# Neural-network predictions for possibly hypothetical materials (not first-principles results)

Formula; Functional; Remark; εs
amorphous P76La24 oxide; ML-r2SCAN; a learned potential made the glass; 8